compound	theory	remark	result
amorphous As30Ga19S36Te15	ML-HSE06 hybrid DFT	a learned potential made the glass	estimated gap without tail states 1.87 eV
amorphous Si0.82Mg0.18O1.82	ML-r2SCAN meta-GGA	a learned potential made the glass	estimated gap with tail states 4.59 eV
amorphous Ge30Si10S33Se27	ML-HSE06 hybrid DFT	a learned potential made the glass	estimated gap without tail states 2.51 eV
amorphous La0.41Y0.39Sc0.2O1.5	ML-r2SCAN meta-GGA	a learned potential made the glass	estimated gap with tail states 3.88 eV
amorphous Mg0.89Ta0.11O1.17	ML-HSE06 hybrid DFT	a learned potential made the glass	estimated gap with tail states 4.64 eV
amorphous Al0.56Ge0.44O1.72	ML-r2SCAN meta-GGA	a learned potential made the glass	estimated gap with tail states 3.71 eV
amorphous Si0.16Te0.1Se0.46S0.28	ML-HSE06 hybrid DFT	a learned potential made the glass	estimated gap without tail states 2.33 eV
amorphous Ge16Ga15S51Te18	ML-r2SCAN+D3	a learned potential made the glass	estimated gap without tail states 1.49 eV
amorphous Al51Si40Mn9 oxide	ML-HSE06 hybrid DFT	a learned potential made the glass	estimated gap with tail states 4.70 eV
amorphous Si70Ta16Al14 oxide	ML-r2SCAN meta-GGA	a learned potential made the glass	estimated gap with tail states 3.88 eV
amorphous Sb41Si5Se54	ML-r2SCAN+D3	a learned potential made the glass	estimated gap without tail states 1.45 eV
amorphous Ge0.27Si0.11Te0.62	ML-r2SCAN+D3	a learned potential made the glass	estimated gap without tail states 1.00 eV
amorphous silicon scandium oxynitride (Sc/(Si+Sc) = 0.18, N/(N+O) = 0.23)	ML-HSE06 hybrid DFT	a learned potential made the glass	estimated gap with tail states 4.49 eV
amorphous Ga0.15Ge0.04Se0.81	ML-HSE06 hybrid DFT	a learned potential made the glass	estimated gap without tail states 1.92 eV
amorphous silicon tantalum aluminum oxynitride (Ta/(Si+Ta+Al) = 0.29, Al/(Si+Ta+Al) = 0.05, N/(N+O) = 0.17)	ML-r2SCAN meta-GGA	a learned potential made the glass	estimated gap with tail states 2.76 eV
amorphous Ga37Sb12S9Se42	ML-HSE06 hybrid DFT	a learned potential made the glass	estimated gap without tail states 2.23 eV